Estimates for ideal, clean interfaces

SrMg₂As₂(0001)/Na₃P(0001) by ML-predicted r²SCAN+rVV10 → ideal work of separation (W_sep) 0.72 J/m²
Zr(0001) on top of TiO₂(110) (brookite type) by ML-predicted r²SCAN+rVV10 (remark: this method failed a lab check: a work of adhesion's change between two substrates) → separation work 3.14 J/m²
ZrB₂(112̄0)/HfGe₂(010) by ML-predicted r²SCAN+rVV10 → ideal work of separation (W_sep) 3.25 J/m²
Ba₂PCl(0001)/rhombohedral InSe(0001) by ML-predicted r²SCAN+rVV10 → ideal work of separation (W_sep) 0.17 J/m²
CuSe₂(101)/AlB₂(101̄2) by ML-predicted r²SCAN+rVV10 → ideal work of separation (W_sep) 1.54 J/m²
ZnF₂(100)/PbBr₂(100) by ML-predicted r²SCAN+rVV10 → ideal work of separation (W_sep) 0.41 J/m²
Os(101̄0)/ThN(100) by ML-predicted r²SCAN+rVV10 → ideal work of separation (W_sep) 3.44 J/m²
P6/mmm BaAg5(0001) on Pm-3m ScPd3(111) by ML-predicted r²SCAN+rVV10 → ideal work of separation (W_sep) 2.63 J/m²
Cmcm CaPtO3(110) on Pa-3 MgSe2(110) by ML-predicted r²SCAN+rVV10 → ideal work of separation (W_sep) 1.82 J/m²
FeRh(110)/Ag₂ZnSiS₄(010) by ML-predicted r²SCAN+rVV10 (remark: this method failed a lab check: work of separation) → ideal work of separation (W_sep) 1.36 J/m²
CoGe(110)/hexagonal MoS₂(0001) by ML-predicted r²SCAN+rVV10 (remark: this method failed a lab check: work of separation) → ideal work of separation (W_sep) 0.82 J/m²
P42/mnm TaO2(100) on Cmcm Ta3N5(001) by ML-predicted r²SCAN+rVV10 (remark: this method failed a lab check: work of separation) → ideal work of separation (W_sep) 1.49 J/m²
Nb(110)/Rh(110) by ML-predicted r²SCAN+rVV10 → ideal work of separation (W_sep) 5.76 J/m²
P63/mcm Hf5Ge3(0001) on P63/mmc InSe(0001) by ML-predicted r²SCAN+rVV10 (remark: this method failed a lab check: work of separation) → ideal work of separation (W_sep) 2.09 J/m²
Cmcm ScSi(010) on P6/mmm TaB2(10-12) by ML-predicted r²SCAN+rVV10 → ideal work of separation (W_sep) 2.67 J/m²
YB₄(100)/NdNbO₄(010) by ML-predicted r²SCAN+rVV10 (remark: this method failed a lab check: work of separation) → ideal work of separation (W_sep) 1.55 J/m²
HfMo₂(110)/Pd(110) by ML-predicted r²SCAN+rVV10 → ideal work of separation (W_sep) 5.46 J/m²
Mo₅Si₃(101)/PbO(100) by ML-predicted r²SCAN+rVV10 (remark: this method failed a lab check: work of separation) → ideal work of separation (W_sep) 1.03 J/m²
I41/amd YSi2(101) on F-43m GaP(110) by ML-predicted r²SCAN+rVV10 (remark: this method failed a lab check: work of separation) → ideal work of separation (W_sep) 1.24 J/m²
V₂C(111)/InTaO₄(111̄) by ML-predicted r²SCAN+rVV10 (remark: this method failed a lab check: work of separation) → ideal work of separation (W_sep) 3.05 J/m²
Fd-3m MgCu2(111) on I-42d CuBS2(103) by ML-predicted r²SCAN+rVV10 (remark: this method failed a lab check: work of separation) → ideal work of separation (W_sep) 1.49 J/m²
ErAs(100)/CsICl₂(123̄2) by ML-predicted r²SCAN+rVV10 (remark: this method failed a lab check: work of separation) → ideal work of separation (W_sep) 0.63 J/m²
SrTa₂O₆(100)/trigonal Si₃N₄(101̄0) by ML-predicted r²SCAN+rVV10 → ideal work of separation (W_sep) 2.49 J/m²
Ti(0001) on top of TaN(001) (rock salt type) by ML-predicted r²SCAN+rVV10 (remark: this method has passed no lab check, and failed one on pairs that react) → separation work 3.69 J/m²